Values estimated by a neural network for known or invented materials (not simulated directly):

When YMgB5O10 (P21/c) is calculated with ML-r2SCAN, the electronic dielectric permittivity ε_el (r2SCAN meta-GGA) is 2.97. We ran ML-r2SCAN on SnSeS (P63mc) and found that its electronic dielectric permittivity ε_el (r2SCAN meta-GGA) is 7.84. We ran ML-r2SCAN on NbAl3SeS3 (Pmma, No. 51) and found that its high-frequency dielectric constant ε_∞ is 7.88. We ran ML-r2SCAN on Ba3Ga3HgTeAu9S12 (P1, No. 1) and found that its electronic dielectric permittivity ε_el (r2SCAN meta-GGA) is 6.68. When PdNa2O3 (C2/m, No. 12) is calculated with ML-HSE06, the high-frequency dielectric constant ε_∞ is 5.01. When OsTl2Zr4YGd4O21 (P1, No. 1) is calculated with ML-HSE06, the high-frequency dielectric constant ε_∞ is 4.83. When Li8Fe8Se3N10 (F-43m) is calculated with ML-r2SCAN, the high-frequency dielectric constant ε_∞ is 12.8. When gadolinium orthoniobate (C2/c, No. 15) is calculated with ML-HSE06, on the structure from r²SCAN, the high-frequency dielectric constant (HSE06) is 4.32. When lithium cobalt dioxide (P6_3/mmc, No. 194) is calculated with ML-HSE06, the high-frequency dielectric constant ε_∞ is 4.96. We ran ML-HSE06 on GaCaMnF6 (P-3, No. 147) and found that its high-frequency dielectric constant ε_∞ is 2.19. We ran ML-HSE06 on Ba3Pt2ZrO9 (P63/mmc) and found that its high-frequency dielectric constant ε_∞ is 4.74. When PdHgCs2F6 (I4/mmm, No. 139) is calculated with ML-HSE06, the high-frequency dielectric constant ε_∞ is 2.81. When Tl2PdN2O4Cl2 (Cmce, No. 64) is calculated with ML-HSE06, the high-frequency dielectric constant ε_∞ is 3.72. When SnAlCuS4 (I-4, No. 82) is calculated with ML-r2SCAN, the high-frequency dielectric constant ε_∞ is 6.60. We ran ML-HSE06 on La2NiTiO6 (P21/c) and found that its high-frequency dielectric constant ε_∞ is 4.87. We ran ML-r2SCAN on Sr3Na2O4 (R-3m, No. 166) and found that its high-frequency dielectric constant ε_∞ is 3.26.